compound	method	remark	result
β-Ga1.75Al0.25O3/β-Al1.25In0.25Ga0.5O3 interface grown on β-Al0.75Ga1.25O3(010)	an ML model of a dielectric-dependent hybrid + spin-orbit coupling	this method failed a lab check	E_c(β-Al1.25In0.25Ga0.5O3) - E_c(β-Al0.25Ga1.75O3) 0.5 eV
KSb0.75Ta0.25O3/LaSc0.75Ga0.25O3 interface grown on KTaO3(001)	an ML model of a dielectric-dependent hybrid + spin-orbit coupling	this method failed a lab check	E_c(LaGa0.25Sc0.75O3) - E_c(KTa0.25Sb0.75O3) 3.9 eV
SrSnO3/Ag0.5K0.5TaO3 interface grown on PrScO3(001)	an ML model of a dielectric-dependent hybrid + spin-orbit coupling	this method failed a lab check	E_c(K0.5Ag0.5TaO3) - E_c(SrSnO3) -0.1 eV
CaHfO3/SrTi0.75Hf0.25O3 interface grown on SrTiO3(001)	an ML model of a dielectric-dependent hybrid + spin-orbit coupling	this method failed a lab check	E_c(SrHf0.25Ti0.75O3) - E_c(CaHfO3) -2.6 eV